Estimates for ideal, clean interfaces

surrogate r²SCAN+rVV10 run on TiB(001)/YCuS2(100) stack (remark: this method failed a lab check: work of separation) finished: interface separation energy = 2.67 J/m²
surrogate r²SCAN+rVV10 run on Ta2N(0001)/AlGaN2(010) [wurtzite (10-10)] stack (remark: this method failed a lab check: work of separation) finished: interface separation energy = 4.22 J/m²